Machine-learning estimates, not calculations

Compound; Functional; Remark; Work per unit area to separate the interface into two free surfaces [J m-2]
R-3m Bi3Se4(0001) on P-6m2 MoP(10-10); ML-estimated r2SCAN+rVV10; -; 0.7
cubic TiTc(100) on top of cubic MgTe2(100); ML-estimated r2SCAN+rVV10; this method failed a lab check: work of separation; 2.6
Fm-3m VH2(110) on I-42d CuInS2(101); ML-estimated r2SCAN+rVV10; this method failed a lab check: work of separation; 1.3
orthorhombic LiB3O5(100) on top of cubic Bi2Sn2O7(110); ML-estimated r2SCAN+rVV10; -; 0.8